# Learned estimates of DFT results (not first-principles results)

Q: What does ML-GGA-PBEsol give for intermetallic Nb$_{3}$Mo$_{2}$Pd [P4/mmm]?
A: The modulus of rigidity is 61 GPa.

Task: estimate the ML-HSE result for the (201) face of barium vanadium tungsten oxide BaVWO$_{6}$ [C2] (from the bulk band edges).
Answer: VBM depth below vacuum 6.36 eV

Q: What does ML-r2SCAN+rVV10 give for the (001) surface of AgAl2AsSe2 [I-4m2]?
A: The VBM depth below vacuum is 5.16 eV.

Task: estimate the ML-r²SCAN result for the iron aluminum silicide Fe$_{3}$AlSi$_{5}$ [Cmm2].
Answer: bulk modulus B 188 GPa

Task: estimate the ML-r²SCAN result for a neutral S vacancy in Zn4HgS5 [I-4m2] (S-rich).
Answer: formation energy 1.97 eV

Q: What does ML-GW (G₀W₀@r2SCAN) give for the strontium zinc oxide SrZn$_{2}$O$_{3}$ [Immm]?
A: The estimated band gap is 3.40 eV.

Q: What does ML-HSE give for Cr$_{10}$Ni$_{4}$B$_{2}$Se$_{5}$O$_{18}$ [R$\bar{3}$m]?
A: The high-frequency relative permittivity is 5.89.

Task: estimate the ML-r²SCAN result for intermetallic Sr$_{6}$Zn$_{5}$Ga$_{10}$Pd$_{15}$ [P6$_{3}$mc].
Answer: unscreened plasma frequency 3.06 eV